Surrogate-model predictions:

ML-DFT (r2SCAN) run on SrScB12 in P4/mmm finished: Im ε_inter at ħω = 2 eV = 2.42
ML-DFT (r2SCAN) run on LaSc3 in Imm2 finished: Im ε_inter at ħω = 2 eV = 22.3